ML-estimated point of fusion of BaGa5 (#191) is 823 K at RT.